SrF$_{2}$ (111)–Tl (0001) interface by ML-r2SCAN+rVV10 with HSE06 band edges => electron barrier 3.02 eV